These calculated values have been blurred a little, so none is exact.

Entry for N_{i} migration in zircon-type HfSiO4 (charge state +3): approximate r2SCAN migration barrier for 3D percolation = 2.71 eV.
For the GaAs/Ge(001) heterojunction with S replacing an interfacial Ge atom (1.55×10¹⁴ per cm²), the shift in band alignment of GaAs with respect to germanium at the approximate r2SCAN level of theory is about 0.45 eV.
[approximate r2SCAN] The highest transition state energy for dopant hopping for migration of the O_{Si}–V_{Si} pair in 3C-SiC (charge state 0, unpaired electrons: 2) (remark: The search reached its limit of time before it had tried every likely hop, so a lower path is likelier than usual; In r2SCAN the search met a form with two or more host atoms on other elements' sites, 4.7 eV under the path's top; The r2SCAN search in 128 sites also met a path whose top is at only about 6.1 eV; If the spin changes on the way, to 0 unpaired electrons, the barrier in r2SCAN could be as low as 4.90 eV, or lower if opposite spins part; If the spin changes on the way, to 0 unpaired electrons, the barrier in HSE06 could be as low as 5.23 eV, or lower if opposite spins part; In r2SCAN, in the smaller cell, this record's own spin lies at only 5.03 eV at the highest saddle of the path with 0 unpaired electrons) is 7.5 eV.
Density functional theory with approximate r2SCAN puts the grain boundary segregation energy per defect for a Σ11(113) grain boundary in Cu with S for its roomy atom, in a 2-fold cell at about -0.06 eV.
If approximate r2SCAN with HSE06 band edges is used for Pd/CdTe (001) (remark: this method failed a lab check: a barrier's change between two contacts on one III–V crystal; this method failed a lab check: a barrier's change between two nitrides or other such compounds on Si or Ge), the resulting n-SBH is 0.33 eV.
The approximate r2SCAN+rVV10 with HSE06 band edges prediction for the conduction band offset ΔE_c (positive if lower in the substrate) of P-3m1 CaMg2Sb2(0001) on I4mm Pb2ZrTiO6(110) [perovskite (100)] is 0.64 eV.
Checked the approximate r2SCAN migration barrier along [1 0 0] for Zn migration by the interstitial mechanism in HfZrO4 (Pc, ordered ferroelectric, charge 0) and got about 1.64 eV.
In approximate HSE06, the complex binding energy (neutral pair from neutral constituents, positive if bound) associated with Li on Ga's site next to interstitial Li in wurtzite GaN (P63mc) is 3.79 eV.
If you need the conduction band offset ΔE_c (positive if lower in the first layer) for the In0.5625Ga0.4375As0.5Sb0.5–AlSb heterointerface on a (001) InAs0.6875Sb0.3125 substrate, approximate HSE06 + spin-orbit coupling gives 1.17 eV.
Note on a pair made of a fluorine substitutional on oxygen and a scandium substitutional on hafnium in HfO2 (Pca2_1): lowest energy found relative to the nearest-neighbour configuration for defects 4.8 Å apart in charge state 0 with approximate r2SCAN is 0.2 eV.
As for a pair made of a substitutional indium atom and the carbon interstitial in c-Si, the complex binding energy (neutral pair from neutral constituents, positive if bound) with approximate HSE06 comes out at about 1.2 eV.
Checked the approximate HSE06 complex binding energy (neutral pair from neutral constituents, positive if bound) for a pair made of a silicon substitutional on gallium and a zinc substitutional on gallium in cubic GaP and got 2.46 eV.
